# Learned estimates of DFT results for materials that may not exist (not first-principles results)

Formula  Symmetry  System  Functional  Remark  Result
BaNb on amorphous SiO2  -  -  ML-r2SCAN meta-GGA  a learned potential made the glass; this method failed a lab check  effective work function (EWF) 2.80 eV
ScMgNiPt  F-43m  -  ML-r2SCAN meta-GGA  -  incompressibility 125 GPa
orthorhombic LiTbS2  Pmm2  -  ML-r2SCAN+rVV10  -  CBM effective mass 0.47 m0
orthorhombic Mn24Co5Cu3Te12Au6  Pmn21  -  ML-r2SCAN meta-GGA  -  ħω_p 1.39 eV
hexagonal Zr6MnSi2  P-62m  -  ML-r2SCAN meta-GGA  -  electron-phonon resistivity at 300 K 101 μΩ·cm
orthorhombic HfNiGe  Pnma  -  ML-r2SCAN meta-GGA  without LO-TO splitting  top zone-centre optical mode 274 1/cm
glassy Ti0.84Sc0.16O1.92  -  -  ML-r2SCAN+rVV10  a learned potential made the glass  mass density (ρ) 3.94 g/cm^3
tetragonal Ag2ZnF8  P4/mcc  -  ML-r2SCAN meta-GGA  -  CBM effective mass 1.54 m0
orthorhombic La15Zn6Co2Sn3Hg4  Amm2  -  ML-r2SCAN meta-GGA  -  ħω_p 1.60 eV
tetragonal Ni4H2Pd7Au  I4/mmm  -  ML-r2SCAN meta-GGA  -  shear elastic modulus 59 GPa
trigonal SrSn4Te5  P-3  -  ML-r2SCAN+rVV10  -  valence-band hole effective mass 0.167 m0
Pt alloyed with Be (T = 700 K)  -  -  ML-r2SCAN meta-GGA  -  GB segregation free energy -0.38 eV
1L MoSe2 channel with an amorphous Ho0.6Sc0.4O1.5 dielectric  -  -  ML-r2SCAN with hybrid band edges  a learned potential made the glass; this method failed a lab check; 4f levels left out  electron barrier height 2.90 eV
tetragonal Pt7Ru5  P4/mmm  (110) surface plane  ML-r2SCAN meta-GGA  -  E_surf 2.17 J/m²
K4Pa2V2W2O13  Fm-3m  (110) surface  ML-r2SCAN meta-GGA  -  E_vac − E_F 3.16 eV
monoclinic Ba4NiPd  C2/c  (001) surface plane  ML-r2SCAN meta-GGA  -  DFT-r2SCAN adsorption energy of atomic nitrogen -0.75 eV